Machine-learning estimates, not calculations

hexagonal La2O3, Lu on La's site next to Y on La's site
functional: estimated HSE06
remark: shallow levels aren't counted
ε(0/-1) − E_V: 5.1 eV

HfZrO4 (Pc), Ca substituting for Hf paired with Na on the Hf sublattice at nearest-neighbour distance, an ordered alloy
functional: estimated HSE06
remark: shallow levels aren't counted
ε(+1/0) above the valence band maximum: 0.73 eV